ML-r2SCAN+rVV10 predicts that the (20-1) surface of LaGaP in C2/m has an E_vac − EF of 3.73 eV.